Estimated by a model fitted to DFT

1. diamond cubic Si (No. 227), chromium–vacancy defect pair (Cr_{i}–V_{Si}): ML-predicted HSE binding energy (positive if they attract) (between neutral defects) 2.87 eV
2. GaInO4Zn (No. 10), strontium–rhenium defect pair (Sr_{In}–Re_{Zn}), ordered alloy structure: surrogate HSE (remark: shallow levels aren't counted) transition level above valence band (+1/0) 2.93 eV
3. O2Ti (No. 136), interstitial chlorine (Cl_{i}) diffusion, rutile, q = +3: estimated r²SCAN migration barrier 1.32 eV
4. Mo (No. 229), migration of the Zn_{Mo}–V_{Mo} pair, bcc: ML-r²SCAN migration barrier 1.52 eV
5. B1 MgO, chromium–carbon defect pair (Cr_{i}–C_{O}): surrogate HSE binding energy (positive if they attract) (between neutral defects) 4.03 eV
6. SeZn (No. 216), migration of the Sn_{Zn}–V_{Zn} pair, zinc-blende, q = -2: ML-estimated r²SCAN migration barrier 1.6 eV
7. ZrO2 (P42/nmc), Al migration by the interstitial mechanism, tetragonal, charge +3: estimated r²SCAN migration barrier 2.23 eV
8. α-Al2O3 (R-3c), Fe on Al's site next to Ge on Al's site: ML-estimated HSE (remark: shallow levels aren't counted) transition level above valence band (-3/-4) 8.03 eV
9. C (No. 227), tellurium–oxygen defect pair (Te_{C}–O_{C}): surrogate HSE binding energy (positive if they attract) (O_C(0) + Te_C(+1) → O_C–Te_C(+1)) 4.87 eV
10. alpha-quartz O2Si, scandium–fluorine defect pair (Sc_{Si}–F_{O}): ML-HSE binding energy (positive if they attract) (F_O(+1) + Sc_Si(0) → F_O–Sc_Si(+1)) 1.55 eV
11. GeO2 (P3121), P migration by the interstitial mechanism, α-quartz, charge +3: ML-predicted HSE migration barrier 1.6 eV
12. rhombohedral AlLaO3 (No. 167), titanium–fluorine defect pair (Ti_{Al}–F_{O}): estimated HSE binding energy (positive if they attract) (between neutral defects) 0.13 eV
13. O2Sn (No. 136), interstitial barium (Ba_{i}) diffusion, rutile, q = +2: ML-HSE migration barrier 1.34 eV
14. β-Ga2O3 (C2/m), S on O's site next to interstitial vanadium (V, which isn't a vacancy): ML-HSE binding energy (positive if they attract) (S_O(0) + vanadium_i(+3) → S_O–vanadium_i(+3)) 0 eV
15. zinc-blende GaAs (F-43m), As on Ga's site next to Br on As's site: ML-predicted HSE binding energy (positive if they attract) (As_Ga(0) + Br_As(+2) → As_Ga–Br_As(+2)) 0.93 eV
16. wurtzite GaN, zirconium–arsenic defect pair (Zr_{Ga}–As_{N}): ML-estimated HSE binding energy (positive if they attract) (As_N(+1) + Zr_Ga(+1) → As_N–Zr_Ga(+2)) -0.52 eV